According to ML-r2SCAN+rVV10 with HSE06 band edges, the HfO2(100) [Pca2_1]/Tm2O2S(01-11) [P-3m1] interface (remark: 4f levels left out) has a VBO (film relative to the substrate) of -1.82 eV.
According to ML-HSE06, the (110) surface of La2OS2 (space group Cmc2_1, #36) (from the bulk band edges) has a valence band maximum below the vacuum level of 5.70 eV.
According to an ML model of a learned potential, amorphous Ge0.82Al0.18O1.91 has a mass density ρm of 3.13 g/cm³.
At the ML-r2SCAN with HSE06 band edges level, the diamond(100)/LaCo5 interface (remark: this method failed a lab check) shows an n-type barrier height of 4.07 eV.